amorphous Sr2Ta2O7 on Si3Ge; ML-r2SCAN with hybrid band edges (remark: a learned potential made the glass; this method failed a lab check); electron barrier: 1.58 eV